| formula | space group | system | method | result |
|---|---|---|---|---|
| Zr | P63/mmc | dilute Cr solute | ML-r²SCAN | heat of solution from its element 0.8 eV |
| hexagonal Pt3GaSi4 | P63/mmc | neutral Ga vacancy (V_Ga), gallium-rich environment | ML-r²SCAN | formation energy 1.2 eV |